Estimates, from a fitted model

Columns: ML-estimated forbidden gap [electron-volts]; ML-estimated thermal conductivity [W m⁻¹ K⁻¹]; ML-estimated atomic volume [Å³/atom]
Tl₂SrSe₂(H₂O)₂, 2.3 0.91 18.3
Ce₄Fe(SbTe₅)₂, 0.35 0.66 31
BeSiSb2, 1.2 37.7 24
K₂SeI₆, 1.3 0.497 40
K₂Ag₄O₃, 2.1 1.20 19.8
Cr₁.₈₄Fe₀.₁₆O₃, 2.5 10.3 9.7
Fe₂SO₄, 3.1 2.49 12.4
Na2NiGe1.9Sn0.1S6, 2.0 1.44 22
KZn₃FeO₅, 2.5 4.07 13.4
EuCuGeSe₃, 1.8 1.16 24
Ce₁.₉₇La₀.₀₃H₈S₃O₁₆, 4.3 2.06 10.8
Bi₄GeO₇, 2.9 1.22 15.3
Ca₃As₃ClSe₁₀, 1.7 0.76 26
CsGa₇Se₁₁, 2.4 1.03 27
Ba₀.₈Sr₀.₂V₂SeO₈, 2.4 1.53 14.4
Te₀.₀₅Li₀.₉₅ZnP, 2.0 5.4 16.5
RbNa₂As₃H₆O₁₂, 5.1 1.26 12.5
Eu₃TaO₇ (Fm3̄m), 3.2 2.14 13.7
CdAg₂Cl₄ (I4̄2m), 3.7 0.452 24
Cd₃As₀.₂₇P₁.₇₃, 0.47 2.06 23
Li₂NaAlAs₂, 1.7 2.63 19.2
LaErSe₃, 1.5 1.11 26
KSbMoSe₃S, 1.4 0.96 27
CoTeS₃, 1.2 2.87 19.4
SrClBiSe₂, 0.8 0.83 29
LiTe, 1.1 2.28 25
Ba₆Ga₂SnS₁₁, 2.8 0.80 27
La₂CdO₄, 3.9 2.38 16.2
Cr₀.₀₈Yb₁.₉₂Se₃, 1.3 1.19 25
Al0.1Cd0.9Sb0.2Te0.8, 1.3 1.25 33
CsGd₂Na₃O₅, 4.4 1.39 16.5
AgBiO2, 2.1 1.75 17.5